Wherever a method is named below, the value is a machine-learned estimate of what it would give, not a calculation or measurement. Some random noise has been added.

When one Co atom in place of a host Ge atom in the first coordination shell of the Co_Ge substitutional defect in SiGe (remark: all defects neutral) is treated with estimated HSE06, the defect-pair binding energy is 0.4 eV.
The interstitial-to-cluster binding energy obtained with estimated HSE06 for the vacancy-centred InV cluster in Ge with a single W interstitial attached (remark: all defects neutral) is 2.75 eV.
Our estimated r2SCAN estimate of the best-site segregation energy for C on the Si sublattice at the interface of V3Ge on SiGe(110) (remark: an idealized interface) is -1.2 eV.
Property: work of separation after relaxation; system: GeO2(110) (rutile structure) coated with Os(0001), with a sheet density of 1.4e14 C atoms per cm² at the boundary (remark: not checked against measurements); estimated r2SCAN value: 0.8 J/m².
For the Ir(001)/ZrO2(-111) (baddeleyite structure) junction incorporating H impurities at 1.0e15 cm⁻² (remark: not checked against measurements), estimated r2SCAN gives the interfacial work of separation (both surfaces relaxed, impurity retained by the one that binds it more strongly) as about 0.22 J/m2.
For CuAu(101) deposited over F at a dose of 1.3e15 cm^-2 on α-MoB-type MoB(112) (remark: this method has passed no lab check, and failed one on pairs that react), the estimated r2SCAN+rVV10 relaxed separation work (lower of the values for leaving the impurity on the film or on the substrate) is 0.75 J/m².
This section concerns substitutional O on the Sb site and one C atom in place of a host Ga atom in adjacent positions in the GaSb lattice, whose neutral-pair binding energy in estimated HSE06 is 0.6 eV.
The value we adopt for the estimated r2SCAN interface segregation energy of C on a host lattice site at the interface of V3Si on SiGe(110) (remark: an idealized interface) is about -0.94 eV.
We report the estimated r2SCAN solute segregation energy (energy with the dopant at its preferred interface site less that with it in the semiconductor) for the alpha-FeSi2/Si(001) interface with the Sc interstitial (remark: an idealized interface) as -2.6 eV.
For one P atom in place of a host S atom in the first coordination shell of the Co adatom in monolayer WS2, the estimated HSE06 neutral complex binding energy is 2.35 eV.
Estimated HSE06 | the Na interstitial as a nearest neighbour of Pt at an interstitial site in SiGe | pair dissociation energy (energy needed to split the neutral pair into isolated neutral defects) | 1.2 eV
The predicted incremental binding energy (separate cluster and interstitial minus the combined complex, all neutral) for a vacant site bordered by three Bi in substitutional positions in silicon after capturing interstitial Pt, using estimated HSE06, is 1.14 eV.
In the estimated r2SCAN description of one Zn atom in place of a host Si atom at the Si(001) face beneath a layer of amorphous Zr0.7La0.3O1.85 (remark: an idealized interface; a learned potential made the glass), the segregation energy per atom (most stable interface position minus a position inside the semiconductor) is 0.18 eV.
Using estimated r2SCAN, we find that the interface segregation energy (lowest-energy interface site minus semiconductor bulk site) for a substitutional Zn atom where Cu meets Si(001) (remark: an idealized interface) is -1.90 eV.
